# Output of a DFT surrogate for materials that may not exist (not simulated directly)

| compound | symmetry | system | functional | remark | result |
|---|---|---|---|---|---|
| CdSb2O6 | P42/mnm | at 300 K | ML-r²SCAN | - | isotopically pure lattice thermal conductivity 15 W/(m K) |
| KSnSe2 | I-42d | (1 1 1) slab | ML-r²SCAN+rVV10 | - | surface energy 0.2 J/m² |
| NaV4Ge2SbO15 | P-1 | - | ML-r²SCAN | - | mean linear thermal expansion at 300 K 7 ppm/K |
| FeGeSe glass (atomic ratio Fe:Ge:Se = 26:4:70) | - | - | ML-r²SCAN+rVV10 | a learned potential made the glass | density 4.7 g/cm³ |
| SiAsTeSe glass (atomic ratio Si:As:Te:Se = 8:2:77:13) | - | - | ML-r²SCAN+D3 | a learned potential made the glass | formation energy 0.1 eV/atom |
| Ba2Sc2As2Se | I4/mmm | - | ML-r²SCAN+rVV10 | - | plasma frequency 2.4 eV |
| amorphous Ag41Zn41Sb18 oxide | - | - | ML-r²SCAN+rVV10 | a learned potential made the glass | Young's modulus 72 GPa |
| K2NiF4 | P21/c | (1 0 0) slab | an ML model of the study of adsorption in HSE06 (starting from r²SCAN's structures) | - | adsorption energy of CH3 by HSE06 1.8 eV |